Task: estimate the ML-r2SCAN+rVV10 with HSE06 band edges result for hexagonal BN(0001)/BaWO4(001).
Answer: Ev(BN) - Ev(BaWO4) 1.46 eV